C2/m Sc2Si2O7(110) on Pnma SrGd2O4(100) | ML-r2SCAN+rVV10 (remark: this method failed a lab check) | work of separation: 1.13 J/m²
PdCoO₂(011̄2)/AlGaAs₂(001) [zincblende (100)] | ML-r2SCAN+rVV10 (remark: this method failed a lab check) | work of separation: 1.15 J/m²
Co₂FeAl(111)/ε-GaSe(0001) | ML-r2SCAN+rVV10 (remark: this method failed a lab check) | work of separation: 1.01 J/m²
Cmcm SnSe(010) on I-42d CuInSe2(103) | ML-r2SCAN+rVV10 (remark: this method failed a lab check) | work of separation: 0.45 J/m²
Fm-3m Au(111) on Pm-3m Sc3InN(111), fit 4 | ML-r2SCAN+rVV10 (remark: this method failed a lab check) | work of separation: 3.50 J/m²
CoSi(100)/Na(100) | ML-r2SCAN+rVV10 (remark: this method failed a lab check) | work of separation: 1.30 J/m²
Tb(0001)/MgGeAs₂(100) | ML-r2SCAN+rVV10 (remark: this method failed a lab check) | work of separation: 2.69 J/m²
Ti₆O(0001)/YGe₃(010) | ML-r2SCAN+rVV10 (remark: this method failed a lab check) | work of separation: 4.66 J/m²
TiCoSb(100)/Lu₂WO₆(001) | ML-r2SCAN+rVV10 (remark: this method failed a lab check) | work of separation: 1.95 J/m²
P-4m2 Si3Ge(110) [diamond structure (100)] on I-42d CuGaSe2(110), fit 2 | ML-r2SCAN+rVV10 (remark: this method failed a lab check) | work of separation: 1.70 J/m²
Cs₂PtC₂(112̄0)/TlBr(110) | ML-r2SCAN+rVV10 (remark: this method failed a lab check) | work of separation: 0.52 J/m²
BaZrO₃(110)/PbS(110) | ML-r2SCAN+rVV10 (remark: this method failed a lab check) | work of separation: 1.12 J/m²
SiC₂N₄(110)/ZnTe(110) | ML-r2SCAN+rVV10 (remark: this method failed a lab check) | work of separation: 0.33 J/m²
CuBr(110)/cubic C(100) | ML-r2SCAN+rVV10 (remark: this method failed a lab check) | work of separation: 1.66 J/m²
hexagonal GaN(101̄0)/WSe₂(0001) | ML-r2SCAN+rVV10 (remark: this method failed a lab check) | work of separation: 0.45 J/m²
YPt₃(110)/B(112̄0) | ML-r2SCAN+rVV10 (remark: this method failed a lab check) | work of separation: 3.83 J/m²
Ag(111)/SnO₂(100) | ML-r2SCAN+rVV10 (remark: this method failed a lab check) | work of separation: 1.01 J/m²
B₆As(101̄1)/tetragonal BaTiO₃(110), coincidence cell 2 | ML-r2SCAN+rVV10 (remark: this method failed a lab check) | work of separation: 1.85 J/m²
Ac(111)/KBr(100) | ML-r2SCAN+rVV10 (remark: this method failed a lab check) | work of separation: 0.31 J/m²
ScAuSn(110)/Si(110) | ML-r2SCAN+rVV10 (remark: this method failed a lab check) | work of separation: 2.29 J/m²
R-3 Ba2BiSbO6(01-12) on I4/mmm CaO2(001) | ML-r2SCAN+rVV10 (remark: this method failed a lab check) | work of separation: 0.54 J/m²
P-3m1 SrMg2Bi2(0001) on Pm-3m YAg(110) | ML-r2SCAN+rVV10 (remark: this method failed a lab check) | work of separation: 1.43 J/m²
SrTiN₂(001)/cubic B(111), coincidence cell 3 | ML-r2SCAN+rVV10 (remark: this method failed a lab check) | work of separation: 1.61 J/m²
NbSe₂(0001)/BaSb₂O₆(112̄0) | ML-r2SCAN+rVV10 (remark: this method failed a lab check) | work of separation: 0.31 J/m²
V₂GaC(0001)/hexagonal Nb(0001) | ML-r2SCAN+rVV10 (remark: this method failed a lab check) | work of separation: 4.69 J/m²
Pb(111)/Lu₂Sn₂O₇(110) | ML-r2SCAN+rVV10 (remark: this method failed a lab check) | work of separation: 0.70 J/m²
Fm-3m Au(110) on P63/mmc InGaO3(10-10) | ML-r2SCAN+rVV10 (remark: this method failed a lab check) | work of separation: 1.12 J/m²
MgAl₂O₄(110)/In₂O₃(100) | ML-r2SCAN+rVV10 (remark: this method failed a lab check) | work of separation: 2.10 J/m²
LaMg(110)/Ba₂ZnN₂(110), coincidence cell 2 | ML-r2SCAN+rVV10 (remark: this method failed a lab check) | work of separation: 1.40 J/m²
CaMoO₄(101)/YPd₃(100) | ML-r2SCAN+rVV10 (remark: this method failed a lab check) | work of separation: 1.40 J/m²
Fm-3m Pt(110) on P21/c MoO2(100) | ML-r2SCAN+rVV10 (remark: this method failed a lab check) | work of separation: 2.20 J/m²
R-3c ScBO3(10-14) on P42/mnm ZrS2(100) | ML-r2SCAN+rVV10 (remark: this method failed a lab check) | work of separation: 0.62 J/m²